Estimated by a model fitted to DFT

When P6422 TaSi2(10-10) on Pm-3m YbIn(110) is calculated with ML-estimated r2SCAN+rVV10, the work of separation (WoS) is 2.49 J/m^2.
We ran ML-estimated r2SCAN+rVV10 on the orthorhombic Cu<sub>3</sub>Al (001)/cubic AgBr (100) interface (remark: this method failed a lab check: work of separation) and found that its work of separation (WoS) is 1.32 J/m^2.
We ran ML-estimated r2SCAN+rVV10 on the orthorhombic BeSiN<sub>2</sub> (010)/cubic GaN (110) interface and found that its work of separation (WoS) is 2.02 J/m^2.
When the trigonal Sm<sub>2</sub>O<sub>2</sub>S (0001)/hexagonal InGaO<sub>3</sub> (0001) interface is calculated with ML-estimated r2SCAN+rVV10, the work of separation (WoS) is 1.46 J/m^2.
We ran ML-estimated r2SCAN+rVV10 on the hexagonal Tl (0001)/orthorhombic Ta<sub>5</sub>B<sub>6</sub> (111) interface and found that its work of separation (WoS) is 1.91 J/m^2.
We ran ML-estimated r2SCAN+rVV10 on the orthorhombic VB (010)/tetragonal Ti<sub>5</sub>Si<sub>4</sub> (101) interface and found that its work of separation (WoS) is 4.82 J/m^2.
When a film of Pt (001) on Zr-terminated Zr<sub>2</sub>SnC (0001) is calculated with ML-estimated r2SCAN+rVV10 (remark: this method has passed no lab check, and failed one on pairs that react), the interfacial cleavage energy is 6.18 J/m^2.
We ran ML-estimated r2SCAN+rVV10 on the cubic Pd (100)/tetragonal CuMnAs (001) interface and found that its work of separation (WoS) is 4.53 J/m^2.
When Fm-3m YSb(100) on Fm-3m Pt(110) is calculated with ML-estimated r2SCAN+rVV10, the work of separation (WoS) is 2.99 J/m^2.
We ran ML-estimated r2SCAN+rVV10 on the hexagonal MoSe<sub>2</sub> (0001)/hexagonal MoS<sub>2</sub> (0001) interface and found that its work of separation (WoS) is 0.41 J/m^2.
We ran ML-estimated r2SCAN+rVV10 on the orthorhombic Co<sub>2</sub>Si (101)/cubic CdS (111)A interface (remark: this method failed a lab check: work of separation) and found that its work of separation (WoS) is 1.56 J/m^2.
When Pnma PdSi(011) on Fm-3m LiF(100) is calculated with ML-estimated r2SCAN+rVV10 (remark: this method failed a lab check: work of separation), the work of separation (WoS) is 0.35 J/m^2.
When the trigonal Ge<sub>2</sub>As<sub>2</sub>Te<sub>5</sub> (0001)/rhombohedral CuRhO<sub>2</sub> (11-20) interface is calculated with ML-estimated r2SCAN+rVV10, the work of separation (WoS) is 1.1 J/m^2.
We ran ML-estimated r2SCAN+rVV10 on I41md NbAs(101) on Pm-3m TiTc(100) and found that its work of separation (WoS) is 4.51 J/m^2.
We ran ML-estimated r2SCAN+rVV10 on P213 RhSi(100) on R-3m PdCoO2(0001) and found that its work of separation (WoS) is 4.54 J/m^2.
When P63/mmc Mg(10-10) on P-3m1 Sc2C(01-11) is calculated with ML-estimated r2SCAN+rVV10, the work of separation (WoS) is 1.61 J/m^2.